# Surrogate-model predictions for known or invented materials

## hexagonal Al2Ni2SiY (space group P6/mmm)
ML-r2SCAN, quasi-harmonic to first order results
average linear CTE at 300 K (r2SCAN): 10 10⁻⁶/K

## Ag3GaS3 (space group P21/c)
ML-r2SCAN results
α_V/3 at 300 K: 16 10⁻⁶/K

## rhombohedral Al5BiLu6O18 (space group R3)
ML-r2SCAN, quasi-harmonic to first order results
average linear CTE at 300 K (r2SCAN): 7 10⁻⁶/K

## trigonal Cr3Ir6Pd2V (space group P3)
ML-r2SCAN results
α_V/3 at 300 K: 8 10⁻⁶/K

## cubic ceria (CeO2) (space group Fm-3m)
ML-r2SCAN results
α_V/3 at 300 K: 10 10⁻⁶/K

## La4Ni2Sn5 (space group C2/m)
ML-r2SCAN, quasi-harmonic to first order results
average linear CTE at 300 K (r2SCAN): 13 10⁻⁶/K

## monoclinic B2Ir2LaY3 (space group C2/m)
ML-r2SCAN, quasi-harmonic to first order results
average linear CTE at 300 K (r2SCAN): 9 10⁻⁶/K

## trigonal Pt2Si2Te10V3Zr3 (space group P-3m1)
ML-r2SCAN, quasi-harmonic to first order results
average linear CTE at 300 K (r2SCAN): 11 10⁻⁶/K

## YCuNi13AgB5 (space group Cmcm)
ML-r2SCAN, quasi-harmonic to first order results
average linear CTE at 300 K (r2SCAN): 10 10⁻⁶/K

## cubic AsP4Sb3 (space group P-43m)
ML-r2SCAN+rVV10 results
α_V/3 at 300 K: 9 10⁻⁶/K

## rhombohedral Ge2NO3Os (space group R3)
ML-r2SCAN, quasi-harmonic to first order results
average linear CTE at 300 K (r2SCAN): 6 10⁻⁶/K

## trigonal Eu6H24IrNi3 (space group P-3m1)
ML-r2SCAN+rVV10, quasi-harmonic to first order results
average linear CTE at 300 K (r2SCAN): 17 10⁻⁶/K

## rhombohedral Sr2Y3 (space group R-3c)
ML-r2SCAN results
α_V/3 at 300 K: 13 10⁻⁶/K

## cubic MgNiSc4 (space group F-43m)
ML-r2SCAN results
α_V/3 at 300 K: 12 10⁻⁶/K

## ZrCu6Ag9B3WS17 (space group P-1)
ML-r2SCAN results
α_V/3 at 300 K: 14 10⁻⁶/K

## orthorhombic strontium lanthanum aluminate (SrLaAlO4) (space group Pbcm)
ML-r2SCAN, quasi-harmonic to first order results
average linear CTE at 300 K (r2SCAN): 10 10⁻⁶/K

## Zn3Sb2As4 (space group C2)
ML-r2SCAN, quasi-harmonic to first order results
average linear CTE at 300 K (r2SCAN): 9 10⁻⁶/K

## hexagonal CuGaPd (space group P-62m)
ML-r2SCAN, quasi-harmonic to first order results
average linear CTE at 300 K (r2SCAN): 16 10⁻⁶/K

## Ca3Ga4Ni4Ru3Pt2 (space group I4mm)
ML-r2SCAN, quasi-harmonic to first order results
average linear CTE at 300 K (r2SCAN): 11 10⁻⁶/K

## YRu7 (space group P-6m2)
ML-r2SCAN results
α_V/3 at 300 K: 8 10⁻⁶/K

## Ce3SbTe2 (space group R-3m)
ML-r2SCAN+rVV10, quasi-harmonic to first order results
average linear CTE at 300 K (r2SCAN): 10 10⁻⁶/K

## monoclinic As3B3O8 (space group Cm)
ML-r2SCAN, quasi-harmonic to first order results
average linear CTE at 300 K (r2SCAN): 9 10⁻⁶/K

## orthorhombic CoIrZn2 (space group Immm)
ML-r2SCAN, quasi-harmonic to first order results
average linear CTE at 300 K (r2SCAN): 11 10⁻⁶/K

## orthorhombic Bi2Ga4O9 (space group P21212)
ML-r2SCAN, quasi-harmonic to first order results
average linear CTE at 300 K (r2SCAN): 6 10⁻⁶/K